Estimated by a model fitted to DFT

Interstitial F next to interstitial vanadium (V, which isn't a vacancy) in C (Fd-3m) was studied in ML-estimated HSE06, where its binding energy E_b (isolated defects minus complex) for Fᵢ (q = -1) + vanadiumᵢ (q = +2) → (Fᵢ-vanadiumᵢ) (q = +1) equals 3.03 eV.